Estimates from a network trained on simulations for known or invented materials.

formula; space group; case; theory; remark; result
HfGeO4; I41md, No. 109; -; ML-r2SCAN; -; largest electromechanical coupling k_t² 0.24 %
Ti3Ni2Cu; Cmmm, No. 65; -; ML-r2SCAN; -; width of the hyperbolic frequency range 0.000 eV
Na2SiGeSe4; I-4, No. 82; -; ML-r2SCAN; -; E_coh 3.37 eV atom⁻¹
Ba2BiCoO5; P21, No. 4; -; ML-r2SCAN+U; -; predicted direct band gap 1.65 eV
Ca2HfTiN4; P2/m, No. 10; -; ML-r2SCAN; -; S-wave velocity VS 4.88 km s⁻¹
U3Te2Se2; C2/m, No. 12; -; ML-r2SCAN+rVV10; -; spectral reflectance R(λ) at 450 nm 27.6 %
GaAs; F-43m, No. 216; Mg substitutional on Ga, at the allowed chemical potentials that minimize its formation energy; ML-r2SCAN with HSE06 band edges; further charges may be stable; defect formation energy ΔHD,q (q = 0, EF = EV) 1.01 eV
ScPt5C; P4/mmm, No. 123; -; ML-r2SCAN; -; lowest Drude plasma frequency 3.55 eV